Machine-learning estimates, not calculations

{"compound": "zinc-blende GaP", "system": "Li–Lu defect pair (Li_i–Lu_Ga)", "method": "ML-estimated HSE06", "association energy (isolated defects minus complex) for (Lu_Ga-Li_i)^{+} from Lu_Ga^{0} + Li_i^{+} [eV]": 0.12}
{"compound": "beta-Si3N4", "system": "Be–As defect pair (Be_Si–As_N)", "method": "estimated HSE06", "association energy (isolated defects minus complex) for n-type limit, EF = Ec [eV]": 0.19}
{"compound": "2H-WS2", "system": "Se–As defect pair (Se_S–As_W)", "method": "ML-HSE06", "association energy (isolated defects minus complex) for p-type limit, EF = Ev [eV]": -0.07}
{"compound": "tetragonal GeO2", "system": "Ta–Si defect pair (Ta_Ge–Si_O)", "method": "ML-predicted HSE06", "association energy (isolated defects minus complex) for (Si_O-Ta_Ge)^{-} from Si_O^{-} + Ta_Ge^{+} + e⁻ [eV]": 0.45}